compound, functional, remark, result
"KTaO₃–SrGeO₃ heterointerface, (001) orientation, at the in-plane lattice constant of Y₀.₅Bi₀.₅GaO₃", an ML model of a dielectric-dependent hybrid with spin–orbit coupling, this method failed a lab check, electron barrier from KTaO₃ into SrGeO₃ -1.2 eV
"β-(AlₓGa₁₋ₓ)₂O₃ (x = 0.25)–β-(AlₓIn₁₋ₓ)₂O₃ (x = 0.75) heterointerface, (010) orientation, at the in-plane lattice constant of β-Al₀.₇₅In₀.₅Ga₀.₇₅O₃", an ML model of a dielectric-dependent hybrid with spin–orbit coupling, this method failed a lab check, electron barrier from β-Al₀.₅Ga₁.₅O₃ into β-Al₁.₅In₀.₅O₃ 0.4 eV
"SrHfₓTi₁₋ₓO₃ (x = 0.5)–BaₓCa₁₋ₓTiO₃ (x = 0.5) heterointerface, (001) orientation, at the in-plane lattice constant of SrTiO₃", an ML model of a dielectric-dependent hybrid with spin–orbit coupling, this method failed a lab check, electron barrier from SrHf₀.₅Ti₀.₅O₃ into Ba₀.₅Ca₀.₅TiO₃ -0.9 eV
"NaSbO₃–PbGeO₃ heterointerface, (001) orientation, at the in-plane lattice constant of NaTaO₃", an ML model of a dielectric-dependent hybrid with spin–orbit coupling, this method failed a lab check, electron barrier from NaSbO₃ into PbGeO₃ -1.1 eV
"KNbₓSb₁₋ₓO₃ (x = 0.5)–SrHfO₃ heterointerface, (001) orientation, at the in-plane lattice constant of Ca₀.₅Pb₀.₅HfO₃", an ML model of a dielectric-dependent hybrid with spin–orbit coupling, this method failed a lab check, electron barrier from KNb₀.₅Sb₀.₅O₃ into SrHfO₃ 2.1 eV
"YInO₃–BaₓSr₁₋ₓTiO₃ (x = 0.5) heterointerface, (001) orientation, at the in-plane lattice constant of SrZr₀.₂₅Ti₀.₇₅O₃", an ML model of a dielectric-dependent hybrid with spin–orbit coupling, this method failed a lab check, electron barrier from YInO₃ into Ba₀.₅Sr₀.₅TiO₃ -1.5 eV
"CaZrO₃–KTaO₃ heterointerface, (001) orientation, at the in-plane lattice constant of PbSnO₃", an ML model of a dielectric-dependent hybrid with spin–orbit coupling, this method failed a lab check, electron barrier from CaZrO₃ into KTaO₃ -2.0 eV
"KTaO₃–YGaO₃ heterointerface, (001) orientation, at the in-plane lattice constant of SrHf₀.₅Ge₀.₅O₃", an ML model of a dielectric-dependent hybrid with spin–orbit coupling, this method failed a lab check, electron barrier from KTaO₃ into YGaO₃ 1.9 eV
"Ba₀.₅Sr₀.₅Zr₀.₇₅Ti₀.₂₅O₃–NaTaO₃ heterointerface, (001) orientation, at the in-plane lattice constant of KTaO₃", an ML model of a dielectric-dependent hybrid with spin–orbit coupling, this method failed a lab check, electron barrier from Ba₀.₅Sr₀.₅Zr₀.₇₅Ti₀.₂₅O₃ into NaTaO₃ -0.4 eV
"β-(InₓGa₁₋ₓ)₂O₃ (x = 0.25)–β-AlₓIn₁₋ₓGaO₃ (x = 0.5) heterointerface, (010) orientation, at the in-plane lattice constant of β-Ga₂O₃", an ML model of a dielectric-dependent hybrid with spin–orbit coupling, this method failed a lab check, electron barrier from β-In₀.₅Ga₁.₅O₃ into β-Al₀.₅In₀.₅GaO₃ 0.4 eV
"LaScO₃–La₀.₅Y₀.₅Al₀.₂₅Sc₀.₇₅O₃ heterointerface, (001) orientation, at the in-plane lattice constant of BaHf₀.₅Sn₀.₅O₃", an ML model of a dielectric-dependent hybrid with spin–orbit coupling, this method failed a lab check, electron barrier from LaScO₃ into La₀.₅Y₀.₅Al₀.₂₅Sc₀.₇₅O₃ 0.0 eV
"BaTiO₃–Ba₀.₅Sr₀.₅Sn₀.₂₅Ti₀.₇₅O₃ heterointerface, (001) orientation, at the in-plane lattice constant of SrTiO₃", an ML model of a dielectric-dependent hybrid with spin–orbit coupling, this method failed a lab check, electron barrier from BaTiO₃ into Ba₀.₅Sr₀.₅Sn₀.₂₅Ti₀.₇₅O₃ 0.1 eV
"PbSnₓTi₁₋ₓO₃ (x = 0.5)–BaₓSr₁₋ₓTiO₃ (x = 0.5) heterointerface, (001) orientation, at the in-plane lattice constant of Ba₀.₅Ca₀.₅GeO₃", an ML model of a dielectric-dependent hybrid with spin–orbit coupling, this method failed a lab check, electron barrier from PbSn₀.₅Ti₀.₅O₃ into Ba₀.₅Sr₀.₅TiO₃ -0.5 eV
"La₀.₅Y₀.₅Al₀.₅Sc₀.₅O₃–NaSbO₃ heterointerface, (001) orientation, at the in-plane lattice constant of Ba₀.₅Pb₀.₅TiO₃", an ML model of a dielectric-dependent hybrid with spin–orbit coupling, this method failed a lab check, electron barrier from La₀.₅Y₀.₅Al₀.₅Sc₀.₅O₃ into NaSbO₃ -4.0 eV
"β-Ga₂O₃–β-(AlₓGa₁₋ₓ)₂O₃ (x = 0.75) heterointerface, (001) orientation, at the in-plane lattice constant of β-Al₁.₂₅In₀.₅Ga₀.₂₅O₃", an ML model of a dielectric-dependent hybrid with spin–orbit coupling, this method failed a lab check, electron barrier from β-Ga₂O₃ into β-Al₁.₅Ga₀.₅O₃ 1.3 eV
"β-AlInₓGa₁₋ₓO₃ (x = 0.25)–β-AlInₓGa₁₋ₓO₃ (x = 0.5) heterointerface, (010) orientation, at the in-plane lattice constant of β-AlGaO₃", an ML model of a dielectric-dependent hybrid with spin–orbit coupling, this method failed a lab check, electron barrier from β-AlIn₀.₂₅Ga₀.₇₅O₃ into β-AlIn₀.₅Ga₀.₅O₃ -0.7 eV
"PbSnO₃–La₀.₅Bi₀.₅In₀.₅Y₀.₅O₃ heterointerface, (001) orientation, at the in-plane lattice constant of Ba₀.₅Ca₀.₅ZrO₃", an ML model of a dielectric-dependent hybrid with spin–orbit coupling, this method failed a lab check, electron barrier from PbSnO₃ into La₀.₅Bi₀.₅In₀.₅Y₀.₅O₃ 1.4 eV
"Ba₀.₅Pb₀.₅Hf₀.₇₅Ti₀.₂₅O₃–CaZrₓTi₁₋ₓO₃ (x = 0.5) heterointerface, (001) orientation, at the in-plane lattice constant of LaScO₃", an ML model of a dielectric-dependent hybrid with spin–orbit coupling, this method failed a lab check, electron barrier from Ba₀.₅Pb₀.₅Hf₀.₇₅Ti₀.₂₅O₃ into CaZr₀.₅Ti₀.₅O₃ 0.1 eV
"β-(InₓGa₁₋ₓ)₂O₃ (x = 0.125)–β-AlₓIn₁₋ₓGaO₃ (x = 0.5) heterointerface, (010) orientation, at the in-plane lattice constant of β-Al₀.₂₅In₀.₂₅Ga₁.₅O₃", an ML model of a dielectric-dependent hybrid with spin–orbit coupling, this method failed a lab check, electron barrier from β-In₀.₂₅Ga₁.₇₅O₃ into β-Al₀.₅In₀.₅GaO₃ 0.1 eV
Ba0.5Pb0.5TiO3/KNbO3 on SrSnO3(001), an ML model of a dielectric-dependent hybrid with spin–orbit coupling, this method failed a lab check, electron barrier from Ba₀.₅Pb₀.₅TiO₃ into KNbO₃ -0.3 eV
"SrZrO₃–KTaO₃ heterointerface, (001) orientation, at the in-plane lattice constant of LaAl₀.₅Ga₀.₅O₃", an ML model of a dielectric-dependent hybrid with spin–orbit coupling, this method failed a lab check, electron barrier from SrZrO₃ into KTaO₃ -1.9 eV
"β-AlInₓGa₁₋ₓO₃ (x = 0.5)–β-AlₓIn₁₋ₓGaO₃ (x = 0.5) heterointerface, (001) orientation, at the in-plane lattice constant of β-Al₀.₇₅In₀.₂₅GaO₃", an ML model of a dielectric-dependent hybrid with spin–orbit coupling, this method failed a lab check, electron barrier from β-AlIn₀.₅Ga₀.₅O₃ into β-Al₀.₅In₀.₅GaO₃ -0.1 eV
"β-(AlₓGa₁₋ₓ)₂O₃ (x = 0.75)–β-(AlₓIn₁₋ₓ)₂O₃ (x = 0.75) heterointerface, (010) orientation, at the in-plane lattice constant of β-Ga₂O₃", an ML model of a dielectric-dependent hybrid with spin–orbit coupling, this method failed a lab check, electron barrier from β-Al₁.₅Ga₀.₅O₃ into β-Al₁.₅In₀.₅O₃ -0.7 eV
"β-AlInₓGa₁₋ₓO₃ (x = 0.25)–β-AlGaO₃ heterointerface, (010) orientation, at the in-plane lattice constant of β-Al₁.₅Ga₀.₅O₃", an ML model of a dielectric-dependent hybrid with spin–orbit coupling, this method failed a lab check, electron barrier from β-AlIn₀.₂₅Ga₀.₇₅O₃ into β-AlGaO₃ 0.6 eV